# Properties predicted by machine learning for possibly hypothetical materials

NiMn2Na6Rb3O6 (P422)
functional: ML-r2SCAN meta-GGA
bulk modulus B: 39 GPa

Pa2NHTe2 (Ibam)
functional: ML-r2SCAN meta-GGA
net magnetization: 0.29 μB/atom

BaSr3I6Cl2 (P-3m1)
functional: ML-r2SCAN and r2SCAN+rVV10
ε0 − ε∞: 2.9

In2LiGeSb (P-42m)
functional: ML-r2SCAN+rVV10
D(EF): 0.011 per eV per atom

BaLa2Si5 (Pmma)
functional: ML-r2SCAN meta-GGA
elastic constant C12: 39 GPa

Ba2Mg3CaTe6 (C2/m)
functional: ML-r2SCAN+rVV10
pressure derivative of the band gap: -57 meV/GPa

Sc3GdO6 (P212121)
functional: ML-r2SCAN meta-GGA
separation of the two highest valence bands in the VBM spin channel: 0.00 eV

CuZrSiAs (P4/nmm)
functional: ML-r2SCAN meta-GGA
L* (CIELAB colour): 75

rhombohedral CdCN2(01-12) with a rhombohedral RbErO2(0001) overlayer, fit 2
functional: ML-r2SCAN+rVV10 with HSE06 band edges
remark: 4f levels left out
CBO (RbErO2 relative to CdCN2): 3.7 eV

CaBaF4 (P4/mmm)
functional: ML-r2SCAN meta-GGA
effective mass of electrons along the crystallographic c axis: 0.6 m_e

Rh2CaO4 (Pnma)
functional: ML-r2SCAN shifted to the HSE06 gap
index of refraction n for 589 nm light: 2.7

At3Cl2 (C2)
functional: ML-r2SCAN+rVV10 shifted to the HSE06 gap
index of refraction n for 589 nm light: 3.3